Output of a DFT surrogate for known or invented materials (not calculations):

At the ML-DFT (r2SCAN) level, La3Rh2Al (P4/mmm) shows a vF,rms of 4.53 ×10⁵ m/s.
At the ML-DFT (r2SCAN) level, ScZrCu4Ga2 (P4/mmm) shows a vF,rms of 6.95 ×10⁵ m/s.
According to ML-DFT (r2SCAN), NaSe6As6 (C2/m) has a vF,rms of 3.93 ×10⁵ m/s.
At the ML-DFT (r2SCAN) level, Pt2Li13 (P-1) shows a vF,rms of 6.02 ×10⁵ m/s.
At the ML-r²SCAN+rVV10 level, Y3HfSb5 (P6_3/mcm) shows a vF,rms of 5.98 ×10⁵ m/s.
At the ML-DFT (r2SCAN) level, Ca2Zr3Co4Ag30 (I-42m) shows a vF,rms of 3.25 ×10⁵ m/s.
According to ML-DFT (r2SCAN), CaRu3Ge (C2/m) has a vF,rms of 3.17 ×10⁵ m/s.
At the ML-DFT (r2SCAN) level, Sr2CaPd9 (R-3m) shows a vF,rms of 2.77 ×10⁵ m/s.
According to ML-DFT (r2SCAN), AgPt5S8 (F-43m) has a vF,rms of 3.17 ×10⁵ m/s.
According to ML-DFT (r2SCAN), ScTaTi2SnPd5 (P-4m2) has a vF,rms of 3.30 ×10⁵ m/s.
According to ML-DFT (r2SCAN), Na3ZnAu2 (Cmmm) has a vF,rms of 9.3 ×10⁵ m/s.
According to ML-DFT (r2SCAN), La12Y8In5Pd5 (P3c1) has a vF,rms of 1.73 ×10⁵ m/s.